## Ta in Im-3m, dilute Al solute
ML-r2SCAN results
heat of solution from its element: -0.41 eV

## InSb2S4Cl homobilayer
ML-r²SCAN+rVV10 results
remark: this method failed a lab check
work of separation: 0.412 J/m²

## β-Al0.25In0.25Ga1.5O3/β-(Al0.75In0.25)2O3 heterojunction, pseudomorphic on β-AlGaO3(010)
an ML model of a dielectric-dependent hybrid+SOC results
remark: this method failed a lab check
hole barrier from the first layer into the second: 0.27 eV

## ZrCr2H6N6 in P-43m
ML-r²SCAN+rVV10 results
hole mass: 3.04 m_e